Learned estimates of DFT results for real and hypothetical materials (not first-principles results).

## CoZr/amorphous ZrO$_2$
ML-DFT-r2SCAN results
remark: a learned potential made the glass
unrelaxed work of separation: 3.7 J/m²

## Co/amorphous HfO$_2$
ML-DFT-r2SCAN results
remark: a learned potential made the glass
unrelaxed work of separation: 2.1 J/m²

## LuTa/amorphous HfSiO$_4$
ML-DFT-r2SCAN results
remark: a learned potential made the glass
unrelaxed work of separation: 2.8 J/m²

## Nb3Ti on amorphous HfO2 with 7 O/nm² between them
ML-DFT-r2SCAN results
remark: a learned potential made the glass
unrelaxed work of separation: 3.1 J/m²

## Y3Zr on amorphous HfSiO4
ML-DFT-r2SCAN results
remark: a learned potential made the glass
unrelaxed work of separation: 3.3 J/m²

## Sr$_3$Mo/amorphous ZrO$_2$
ML-DFT-r2SCAN results
remark: a learned potential made the glass
unrelaxed work of separation: 3.1 J/m²

## crystalline Pd$_3$Ir/amorphous ZrO$_2$
ML-DFT-r2SCAN results
remark: a learned potential made the glass
unrelaxed work of separation: 1.3 J/m²

## crystalline MoPd/amorphous HfO$_2$
ML-DFT-r2SCAN results
remark: a learned potential made the glass
unrelaxed work of separation: 2.2 J/m²

## Ir$_3$Y/amorphous SiO$_2$
ML-DFT-r2SCAN results
remark: a learned potential made the glass
unrelaxed work of separation: 1.5 J/m²

## AlLa/amorphous SiO$_2$
ML-DFT-r2SCAN results
remark: a learned potential made the glass
unrelaxed work of separation: 2.1 J/m²

## Tc3Re on amorphous Al2O3 with 7 O/nm² between them
ML-DFT-r2SCAN results
remark: a learned potential made the glass
unrelaxed work of separation: 1.9 J/m²

## BaPb on amorphous Al2O3 with 7 O/nm² between them
ML-DFT-r2SCAN results
remark: a learned potential made the glass
unrelaxed work of separation: 2.4 J/m²

## CaSi/amorphous ZrO$_2$
ML-DFT-r2SCAN results
remark: a learned potential made the glass
unrelaxed work of separation: 2.6 J/m²

## BeIn/amorphous SiO$_2$
ML-DFT-r2SCAN results
remark: a learned potential made the glass
unrelaxed work of separation: 0.4 J/m²

## crystalline HfTa on amorphous ZrO2 with 2 O/nm² between them
ML-DFT-r2SCAN results
remark: a learned potential made the glass
unrelaxed work of separation: 4.0 J/m²

## W$_3$Mo/amorphous ZrO$_2$
ML-DFT-r2SCAN results
remark: a learned potential made the glass
unrelaxed work of separation: 3.1 J/m²

## crystalline Hf$_3$RuC$_4$/amorphous ZrO$_2$, with 7 interfacial O atoms per nm²
ML-DFT-r2SCAN results
remark: a learned potential made the glass
unrelaxed work of separation: 3.2 J/m²

## largely disordered BeOs/amorphous HfO$_2$
ML-DFT-r2SCAN results
remark: a learned potential made the glass
unrelaxed work of separation: 3.1 J/m²

## Rh3Sn on amorphous Al2O3
ML-DFT-r2SCAN results
remark: a learned potential made the glass
unrelaxed work of separation: 0.8 J/m²

## Cu$_3$La/amorphous ZrO$_2$
ML-DFT-r2SCAN results
remark: a learned potential made the glass
unrelaxed work of separation: 2.9 J/m²

## Al$_3$Au/amorphous SiO$_2$
ML-DFT-r2SCAN results
remark: a learned potential made the glass
unrelaxed work of separation: 0.9 J/m²

## Mo3Cu on amorphous ZrO2 with 2 O/nm² between them
ML-DFT-r2SCAN results
remark: a learned potential made the glass
unrelaxed work of separation: 2.9 J/m²

## crystalline Ti$_3$ZrN$_4$/amorphous HfO$_2$, with 7 interfacial O atoms per nm²
ML-DFT-r2SCAN results
remark: a learned potential made the glass
unrelaxed work of separation: 4.6 J/m²

## crystalline Si3Be on amorphous ZrO2 with 4.5 O/nm² between them
ML-DFT-r2SCAN results
remark: a learned potential made the glass
unrelaxed work of separation: 3.3 J/m²